Machine-learning estimates

Cd0.6875Hg0.3125S/GaSb0.625As0.375 interface (substrate: InAs(001)) / ML-HSE06+SOC (remark: this method failed a lab check) / conduction-band offset (second layer minus the first layer) 0.49 eV
Ge0.625Si0.375/Sn0.0625Ge0.9375 interface (substrate: Ge0.9Sn0.1(110)) / ML-HSE06+SOC (remark: this method failed a lab check) / conduction-band offset (second layer minus the first layer) -0.03 eV
InP0.9375As0.0625/Al0.9375In0.0625As interface (substrate: GaSb(001)) / ML-HSE06+SOC (remark: this method failed a lab check) / conduction-band offset (second layer minus the first layer) 0.42 eV
In0.875Al0.125P0.9375Sb0.0625/InP0.25As0.75 interface (substrate: In0.375Al0.625As(001)) / ML-HSE06+SOC (remark: this method failed a lab check) / conduction-band offset (second layer minus the first layer) -0.46 eV